Estimates, from a fitted model

For each compound: ML-estimated coefficient of thermal conductivity [W m⁻¹ K⁻¹]; ML-estimated elastic modulus [GPa]
Ga2Se0.11Te2.89 | 1.60, 44
LiY0.1Lu0.9F4 | 4.04, 90
Cl2CrCuS | 1.59, 61
Cu0.88Ag0.012Li0.088InTe2 | 2.31, 47
Hf2O7Sm2 pyrochlore | 1.94, 230
Si3N3.5616S0.1484O0.22 | 26.8, 280
Mg2.99Ti0.01Gd2Si3O12H0.28 | 3.27, 170
BiKS6Zr2 | 0.99, 51
tetragonal CuOSbSe (#129) | 1.15, 79
CaFe2O6Rb4 | 1.47, 57
Nd3Al5O12 | 8.3, 250
CuCr1.71Sn0.29S4 | 1.86, 90
Zn0.15Cd0.85Ga2S4 | 2.65, 64
CeY2B2P2Ru5 | 6.8, 200
S12SeY6 | 1.86, 90
Cu0.1Ni0.9Cl2 | 2.91, 33
Nd0.01Yb0.99AsO4 (I41/amd) | 5.5, 160
Cu0.4275Au0.0225Ag0.5TlTe2 | 0.477, 34
AgAlInNaS4 | 0.86, 41
NiSb3 | 21.3, 100
B0.02Ga0.98As | 18.7, 110
CoSbY | 2.45, 140
TiRu0.8Pt0.2P | 4.81, 260
Ga2S6SiSr | 0.96, 62
In9Te6V | 0.59, 45
Ag9RbS5 | 0.262, 36
cubic Nd0.056Zr1.064Ni0.98Ga0.9 (#216) | 8.5, 180
SnVMo2 | 17.4, 260
BiCl2CoO | 1.19, 50
Re1.98Cl0.02O7 | 4.03, 44
S3Sb4 | 0.96, 44
Ca6O11PtZn3 | 2.01, 150